Machine-learning estimates for known or invented materials (not calculations).

Hf4Ba4Cs5O16 (010) surface in Cmmm
functional: ML-r2SCAN+rVV10
E_vac − EF: 3.52 eV

Ta3InTc2Ge3Os3 (110) surface in F-43m
functional: ML-r2SCAN+rVV10
E_vac − EF: 4.51 eV

IrAg2NaCl8 (22-1) surface in P2/m
functional: ML-r2SCAN+rVV10
E_vac − EF: 6.44 eV

InCuMg6 (001) surface in I4/mmm
functional: ML-DFT (r2SCAN)
E_vac − EF: 3.70 eV

CuAl2Si2 (100) surface in Immm
functional: ML-DFT (r2SCAN)
E_vac − EF: 4.52 eV

ZnCo4Ca (110) surface in F-43m
functional: ML-DFT (r2SCAN)
E_vac − EF: 3.39 eV

Ga7Pd4Lu3 (100) surface in C2/m
functional: ML-r2SCAN+rVV10
E_vac − EF: 4.03 eV

CdGaAsO in P63mc, (10-13) surface
functional: ML-r2SCAN+rVV10
E_vac − EF: 4.73 eV

Nb7Rh8O24 (0001) surface in P-3m1
functional: ML-DFT (r2SCAN)
E_vac − EF: 5.51 eV

NbHRu (10-12) surface in P63/mmc
functional: ML-DFT (r2SCAN)
E_vac − EF: 4.31 eV

AsAu3 in I4/mmm, (112) surface
functional: ML-DFT (r2SCAN)
E_vac − EF: 4.94 eV

In13Li26Te6 (221) surface in P-1
functional: ML-DFT (r2SCAN)
E_vac − EF: 3.41 eV